Values estimated by a neural network (not calculations).

Crystal; Symmetry; Functional; Remark; Result
Li₃In₂GaS₆; P1; ML-r²SCAN+rVV10; -; shear modulus G 18.2 GPa
LiSr₂SiS₄F; P-1; ML-r2SCAN meta-GGA; -; static dielectric constant 11.0
junction between β-In₀.₅Al₁.₅O₃ and β-Ga₀.₅Al₁.₅O₃ (substrate: β-Ga₂O₃(001)); -; an ML model of a dielectric-dependent hybrid with spin–orbit coupling; this method failed a lab check; valence band discontinuity ΔE_v (positive if higher in β-Al₁.₅In₀.₅O₃) 0.03 eV
LaCu2Ga; P63/mmc; ML-r2SCAN meta-GGA; -; free-carrier plasma frequency 4.55 eV
glassy Ga₅₇Mn₂₄Sr₁₉ (at.%); -; ML-r2SCAN meta-GGA; a learned potential made the glass; formation energy -0.11 eV per atom
Sn3PoS8; R-3m; ML-HSE06 hybrid DFT; -; predicted energy band gap 1.57 eV
Zn₂IrCu; Pmmm; ML-r2SCAN meta-GGA; -; enthalpy of formation -0.21 eV per atom
HfSiO₄(101) (I4₁/amd) with a NaF(100) (Fm-3m) overlayer, fit 2; -; ML-r²SCAN+rVV10; this method failed a lab check; work of interfacial separation 1.08 J/m^2